Surrogate-model predictions

With ML-HSE06, we obtain for tantalum replacing a zirconium atom beside indium at a zirconium site in baddeleyite (ZrO2) a binding energy (attraction positive) for In_Zr(+1) + Ta_Zr(+1) → In_Zr–Ta_Zr(+2) of -0.05 eV.
Calculations on one Li atom in an interstitial position immediately neighbouring substitutional As on the Zn site in wurtzite ZnO with ML-HSE06 yield a binding energy evaluated at mid-gap of -0.62 eV.
Calculations on the nearest-neighbour pair of the W_Ga substitutional defect and Sn at a site normally held by In in CuAu-I ordered InGaAs2 (P-4m2) (an ordered alloy) with ML-predicted HSE06 yield a binding energy (positive if they attract) (between neutral defects) of -0.26 eV.
With estimated HSE06, we obtain for a single Bi atom replacing Si directly beside Pd on the Si sublattice in diamond cubic Si (Fd-3m) a binding energy (positive if they attract) (Bi_Si(0) + Pd_Si(-1) → Bi_Si–Pd_Si(-1)) of 0.79 eV.